# Output of a DFT surrogate for materials that may not exist

At the ML-r2SCAN level, Mo₄SrGa₃ in P4/mmm, tetragonal shows a G-modulus of 50 GPa.
According to ML-r2SCAN+rVV10, magnesium fluoride (101) (P4₂/mnm) deposited on zinc oxide (101̄0) (P6₃mc) (remark: this method failed a lab check) has a work of separation (WoS) of 1.0 J/m².
According to ML-r2SCAN, CuSe2 on β-Ga2O3(100) has an interface energy per unit area of 1.2 J/m².
According to ML-r2SCAN, La₂InBO₆ in P2₁/c, monoclinic has an effective mass of holes of 2.3 m_0.
According to ML-r2SCAN, the Yb₂MnAgBiPt(103̄) surface in P2₁/m, monoclinic has a r²SCAN adsorption energy of H₂O of -0.8 eV.
At the ML model of a dielectric-dependent hybrid + spin-orbit coupling level, BiSc0.75Lu0.25O3/PbTiO3 on K0.5Ag0.5TaO3(001) (remark: this method failed a lab check) shows a VBO (first layer − the second layer) of -0.2 eV.
According to ML-r2SCAN+rVV10, CsCu₃H₁₆I₃N₃F₉ in Pcc2, orthorhombic has an effective mass of holes of 2.0 m_0.
At the ML-r2SCAN+rVV10 level, CuPd (110) deposited on hafnium oxide (110) (polar orthorhombic hafnia structure) (remark: this method failed a lab check) shows an interfacial cleavage energy of 1.6 J/m².
At the ML-r2SCAN with HSE06's shift level, glassy Se₆₆P₂₂Ge₁₂ (remark: a learned potential made the glass; this method failed a lab check) shows a predicted Tauc bandgap Eg of 1.7 eV.
At the ML-r2SCANh level, NdWN3 in Pna21 shows a high-frequency dielectric constant ε∞ of 10.
According to ML-r2SCAN+rVV10 with HSE06 band edges, vanadium (110) deposited on beryllium oxide (101̄0) (wurtzite type) has a barrier height ΦBn of 4.8 eV.
According to ML-r2SCAN with HSE06 band edges, gallium nitride (0001̄) with a tungsten carbide overlayer (remark: this method failed a lab check) has a barrier height ΦBn of 0.5 eV.